Machine-learning estimates, not calculations

## zinc-blende InP, defect pair of interstitial Fe and Zn incorporated on the In sublattice
ML-predicted HSE results
remark: shallow levels aren't counted
(+1/0) thermodynamic transition level above the valence band edge: 0.59 eV

## monoclinic HfO2 [P21/c], B on Hf's site next to La on Hf's site
ML-estimated HSE results
remark: shallow levels aren't counted
(-2/-3) thermodynamic transition level above the valence band edge: 5.65 eV

## beta-Si$_3$N$_4$, defect pair of C incorporated on the N sublattice and Be incorporated on the Si sublattice
estimated HSE results
remark: shallow levels aren't counted
(0/-1) thermodynamic transition level above the valence band edge: 1.41 eV

## α-Al$_2$O$_3$, defect pair of interstitial Cu and C incorporated on the Al sublattice
ML-HSE results
remark: shallow levels aren't counted
(-2/-3) thermodynamic transition level above the valence band edge: 7.05 eV

## InGaZnO$_4$ [P2/m, no. 10], defect pair of Na incorporated on the In sublattice and La incorporated on the In sublattice, ordered arrangement of the alloy atoms
surrogate HSE results
remark: shallow levels aren't counted
(+1/0) thermodynamic transition level above the valence band edge: 0.23 eV

## 4H-SiC [P6$_3$mc, no. 186], defect pair of vanadium incorporated on the Si sublattice and Ti incorporated on the Si sublattice
ML-HSE results
remark: shallow levels aren't counted
(0/-1) thermodynamic transition level above the valence band edge: 1.99 eV

## wurtzite BeO [P6$_3$mc, no. 186], defect pair of interstitial H and interstitial Cr
ML-predicted HSE results
remark: shallow levels aren't counted
(+1/0) thermodynamic transition level above the valence band edge: 5.37 eV

## ordered Hf$_{0.5}$Zr$_{0.5}$O$_2$ [Pc, no. 7], defect pair of Fe incorporated on the Zr sublattice and Al incorporated on the Hf sublattice, ordered arrangement of the alloy atoms
estimated HSE results
remark: shallow levels aren't counted
(-4/-5) thermodynamic transition level above the valence band edge: 5.51 eV

## beta-Ga2O3 [C2/m], Zn on Ga's site next to interstitial C
ML-HSE results
remark: shallow levels aren't counted
(+1/0) thermodynamic transition level above the valence band edge: 2.93 eV

## wurtzite AlN [P6$_3$mc, no. 186], defect pair of interstitial Cr and As incorporated on the Al sublattice
ML-estimated HSE results
remark: shallow levels aren't counted
(0/-1) thermodynamic transition level above the valence band edge: 4.51 eV

## alpha-quartz GeO2 [P3121], Ca on Ge's site next to Se on O's site
ML-HSE results
remark: shallow levels aren't counted
(0/-1) thermodynamic transition level above the valence band edge: 3.27 eV

## anatase TiO$_2$, defect pair of an O self-interstitial and interstitial C
ML-HSE results
remark: shallow levels aren't counted
(0/-2) thermodynamic transition level above the valence band edge: 3.61 eV

## ZrSiO4 [I41/amd], Y on Zr's site next to Zn on Si's site
ML-HSE results
remark: shallow levels aren't counted
(-2/-3) thermodynamic transition level above the valence band edge: 2.13 eV

## A-type La$_2$O$_3$, defect pair of S incorporated on the O sublattice and F incorporated on the O sublattice
ML-predicted HSE results
remark: shallow levels aren't counted
(+1/-1) thermodynamic transition level above the valence band edge: 4.9 eV

## wurtzite ZnO [P6$_3$mc, no. 186], defect pair of interstitial Cl and Hf incorporated on the Zn sublattice
ML-estimated HSE results
remark: shallow levels aren't counted
(+3/+2) thermodynamic transition level above the valence band edge: 2.35 eV

## h-BN [P6$_3$/mmc, no. 194], defect pair of Hf incorporated on the B sublattice and C incorporated on the B sublattice
ML-predicted HSE results
remark: shallow levels aren't counted
(0/-1) thermodynamic transition level above the valence band edge: 4.56 eV

## zinc-blende GaP [F-43m], Be on Ga's site next to Mo on Ga's site
estimated HSE results
remark: shallow levels aren't counted
(-1/-2) thermodynamic transition level above the valence band edge: 2.12 eV

## zinc-blende Si$_{0.5}$Ge$_{0.5}$, defect pair of interstitial Ni and interstitial H, ordered arrangement of the alloy atoms
ML-predicted HSE results
remark: shallow levels aren't counted
(+1/0) thermodynamic transition level above the valence band edge: 0.43 eV

## diamond cubic Si [Fd-3m], Ge on Si's site next to interstitial Be
ML-predicted HSE results
remark: shallow levels aren't counted
(+2/0) thermodynamic transition level above the valence band edge: 0.49 eV

## cubic BAs, defect pair of Si incorporated on the As sublattice and Br incorporated on the As sublattice
ML-HSE results
remark: shallow levels aren't counted
(+1/0) thermodynamic transition level above the valence band edge: 1.17 eV

## rutile SnO$_2$, defect pair of Ti incorporated on the Sn sublattice and Ga incorporated on the O sublattice
surrogate HSE results
remark: shallow levels aren't counted
(+5/+3) thermodynamic transition level above the valence band edge: 1.17 eV

## 2H-WS$_2$ [P6$_3$/mmc, no. 194], defect pair of Se incorporated on the S sublattice and Cl incorporated on the S sublattice
surrogate HSE results
remark: shallow levels aren't counted
(+1/0) thermodynamic transition level above the valence band edge: 1.15 eV

## hexagonal GaN, defect pair of a Ga self-interstitial and a Ga self-interstitial
ML-HSE results
remark: shallow levels aren't counted
(+1/0) thermodynamic transition level above the valence band edge: 2.83 eV

## Si2N2O [Cmc21], Ba on Si's site next to I on O's site
estimated HSE results
remark: shallow levels aren't counted
(+1/0) thermodynamic transition level above the valence band edge: 2.04 eV